Within ML-r2SCAN, TiTe₂F₁₂ (#58) is found to have an ε(0) of 9.
Within ML-r2SCAN, CdGa2Se4 (I-4) is found to have an ε(0) of 10.
Ni₃MnO₅ (#12) was studied in ML-r2SCAN, where its ε(0) equals 12.
RaSi₆O₁₃ (#2) was studied in ML-r²SCANh, where its ε(0) equals 6.1.
Within ML-r2SCAN, CaGeSeO6 (P-6c2) is found to have an ε(0) of 9.
NaPb2NpO6 (C2) was studied in ML-r2SCAN, where its ε(0) equals 22.
Within ML-r2SCAN, BiSSe₄ (#9) is found to have an ε(0) of 22.
K2Co3S4 (Ibam) was studied in ML-r²SCAN and HSE06, where its ε(0) equals 9.
Within ML-r2SCAN, SrCa₂AlN₃ (#65) is found to have an ε(0) of 19.
Within ML-r²SCAN and r²SCAN+rVV10, CaZn₃Te₄ (#40) is found to have an ε(0) of 10.
Within ML-r2SCAN, SrPr₃Si₂S₈Br₃ (#8) is found to have an ε(0) of 13.
AgCo₂O₄ (#57) was studied in ML-HSE06, where its ε(0) equals 12.
Within ML-r²SCANh, MgV₂O₆ (#162) is found to have an ε(0) of 48.
TaNbSi₂N₆ (#15) was studied in ML-r2SCAN, where its ε(0) equals 28.
Dy2V2O7 (C2/m) was studied in ML-r²SCAN+U, with HSE06's ε∞, where its ε(0) equals 16.
Within ML-r2SCAN, AgHg₂AsO₄ (#55) is found to have an ε(0) of 11.